1. Hf5Ge3 contact to β-Ga2O3(001): ML-r2SCAN with HSE06 band edges (remark: this method failed a lab check) n-type SBH -0.06 eV